Q: What does ML-r2SCAN+rVV10 give for In<sub>2</sub>O<sub>3</sub>–WO<sub>3</sub>–SnO<sub>2</sub> glass (69.5 mol% In<sub>2</sub>O<sub>3</sub>, 16.9 mol% WO<sub>3</sub>, 13.6 mol% SnO<sub>2</sub>) (remark: a learned potential made the glass)?
A: The Young's modulus is 102 GPa.

Q: What does ML-r2SCAN+rVV10 give for (Al<sub>2</sub>O<sub>3</sub>)<sub>0.509</sub>(Y<sub>2</sub>O<sub>3</sub>)<sub>0.132</sub>(SiO<sub>2</sub>)<sub>0.246</sub>(B<sub>2</sub>O<sub>3</sub>)<sub>0.114</sub> glass (remark: a learned potential made the glass)?
A: The Young's modulus is 113 GPa.

Task: estimate the ML-r2SCAN+rVV10 result for Ba<sub>11</sub>C<sub>41</sub>N<sub>22</sub>H<sub>26</sub> glass (at.%, 1.940 g/cm3) (remark: a learned potential made the glass).
Answer: Young's modulus 69 GPa

Task: estimate the ML-r2SCAN meta-GGA result for Co<sub>51</sub>Fe<sub>41</sub>B<sub>8</sub> glass (at.%) (remark: a learned potential made the glass; the modulus is about 15% above a fully relaxed glass's).
Answer: Young's modulus 159 GPa

Task: estimate the ML-r2SCAN+rVV10 result for (Al<sub>2</sub>O<sub>3</sub>)<sub>0.35</sub>(B<sub>2</sub>O<sub>3</sub>)<sub>0.276</sub>(CaO)<sub>0.293</sub>(SiO<sub>2</sub>)<sub>0.081</sub> glass (remark: a learned potential made the glass).
Answer: Young's modulus 78 GPa

Task: estimate the ML-r2SCAN+rVV10 result for Al<sub>9</sub>Te<sub>78</sub>Se<sub>13</sub> glass (at.%) (remark: a learned potential made the glass).
Answer: Young's modulus 19.6 GPa

Q: What does ML-r2SCAN+rVV10 give for (SnO<sub>2</sub>)<sub>0.398</sub>(In<sub>2</sub>O<sub>3</sub>)<sub>0.17</sub>(ZrO<sub>2</sub>)<sub>0.222</sub>(ZnO)<sub>0.211</sub> glass (remark: a learned potential made the glass)?
A: The Young's modulus is 117 GPa.

Q: What does ML-r2SCAN+rVV10 give for Al<sub>0.53</sub>Zr<sub>0.25</sub>Nb<sub>0.22</sub>O<sub>0.74</sub>N<sub>0.74</sub> glass (remark: a learned potential made the glass)?
A: The Young's modulus is 160 GPa.

Task: estimate the ML-r2SCAN+rVV10 result for amorphous Si72Ca24Zn4 oxide (remark: a learned potential made the glass).
Answer: Young's modulus 66 GPa

Task: estimate the ML-r2SCAN+rVV10 result for Nb<sub>62</sub>B<sub>27</sub>N<sub>11</sub> glass (at.%, 2.388 g/cm3) (remark: a learned potential made the glass).
Answer: Young's modulus 234 GPa

Task: estimate the ML-r2SCAN+rVV10 result for Si<sub>0.83</sub>Ba<sub>0.08</sub>Hf<sub>0.05</sub>Mg<sub>0.04</sub>O<sub>1.37</sub>N<sub>0.34</sub> glass (remark: a learned potential made the glass).
Answer: Young's modulus 89 GPa

Q: What does ML-r2SCAN+rVV10 give for amorphous Pb43Sn42Zr15 oxide (remark: a learned potential made the glass)?
A: The Young's modulus is 61 GPa.

Task: estimate the ML-r2SCAN+rVV10 result for amorphous B74C17N9 at 2.484 g/cm³ (remark: a learned potential made the glass).
Answer: Young's modulus 361 GPa

Q: What does ML-r2SCAN+rVV10 give for amorphous W56Zr40Nb4 oxide (remark: a learned potential made the glass)?
A: The Young's modulus is 55 GPa.

Q: What does ML-r2SCAN+rVV10 give for C<sub>52</sub>Si<sub>48</sub> glass (2.411 g/cm3) (remark: a learned potential made the glass)?
A: The Young's modulus is 206 GPa.

Q: What does ML-r2SCAN+rVV10 give for SiO<sub>2</sub>–B<sub>2</sub>O<sub>3</sub>–ZnO–GeO<sub>2</sub> glass (83.3 mol% SiO<sub>2</sub>, 4.2 mol% B<sub>2</sub>O<sub>3</sub>, 6.2 mol% ZnO, 6.2 mol% GeO<sub>2</sub>) (remark: a learned potential made the glass)?
A: The Young's modulus is 59 GPa.